Calculated results with some random noise added

With approximate HSE06, we obtain for a complex of a hafnium atom occupying a gallium lattice site and a lithium atom occupying a gallium lattice site (Hf_Ga–Li_Ga) in monoclinic Ga2O3 a pair binding energy ((Hf_Ga–Li_Ga)[1+] formed from Hf_Ga[1+] + Li_Ga[0], > 0 is attractive) of 0.14 eV. With approximate HSE06, we obtain for a complex of an aluminum atom occupying a hafnium lattice site and a silicon atom occupying a hafnium lattice site (Al_Hf–Si_Hf) in HfZrO4 in Pc (an ordered alloy) a pair binding energy ((Al_Hf–Si_Hf)[0] formed from Al_Hf[0] + Si_Hf[0], > 0 is attractive) of 0.53 eV. Calculations on a complex of a magnesium atom occupying a silicon lattice site and a tin atom occupying a silicon lattice site (Mg_Si–Sn_Si) in α-quartz SiO2 with approximate HSE06 (remark: the host may rearrange around Mg_Si–Sn_Si(0)) yield a (0/1−) acceptor level above the valence band of 3.02 eV. Calculations on a complex of a niobium atom occupying a hafnium lattice site and a sulfur atom occupying an oxygen lattice site (Nb_Hf–S_O) in baddeleyite-type HfO2 with approximate HSE06 (remark: a level of Nb_Hf–S_O may be missing) yield a (3+/1+) transition level above the valence band of 1.77 eV. Calculations on a complex of a silicon atom occupying an indium lattice site and an indium monovacancy (Si_In–V_In) in CuAu-type InGaAs2 (an ordered alloy) with approximate HSE06 (remark: v_In can rearrange into a lower defect) yield a pair binding energy (neutral defects, > 0 is attractive) of 0.67 eV. With approximate HSE06, we obtain for C on N's site next to Sc on Al's site in wurtzite AlN in P63mc a pair binding energy ((C_N–Sc_Al)[3+] formed from C_N[3+] + Sc_Al[0], > 0 is attractive) of 1.01 eV. With approximate HSE06, we obtain for interstitial sulfur (S_i) diffusion in tetragonal SnO (net charge 0) a migration barrier in the (0 0 1) plane of 1.65 eV. Calculations on Cu on Ga's site next to Si on Ga's site in zinc-blende GaAs in F-43m with approximate HSE06 (remark: at or just beyond a band edge in HSE06) yield a (1+/0) donor level above the valence band of 0.35 eV. With approximate HSE06, we obtain for Al on B's site next to a vacancy of B in h-BN in P63/mmc (remark: Al_B–v_B(0) has rearranged away from the named sites; v_B can rearrange into a lower defect) a pair binding energy (neutral defects, > 0 is attractive) of 2.42 eV. With approximate HSE06, we obtain for P on Si's site next to a vacancy of C in 3C-SiC in F-43m a (1+/0) donor level above the valence band of 2.38 eV. Calculations on a complex of a lithium atom occupying a zinc lattice site and antisite zinc on the gallium sublattice (Li_Zn–Zn_Ga) in InGaZnO4 in P2/m (an ordered alloy) with approximate HSE06 yield a (1+/0) donor level above the valence band of 0.79 eV. With approximate HSE06, we obtain for F on O's site next to a vacancy of Sn in rutile SnO2 in P42/mnm (remark: the host may rearrange around F_O–v_Sn(0); F_O–v_Sn can rearrange into a lower defect; v_Sn(0) can rearrange into a lower defect; the host may rearrange around v_Sn(0); v_Sn can rearrange into a lower defect) a pair binding energy (neutral defects, > 0 is attractive) of 2.54 eV.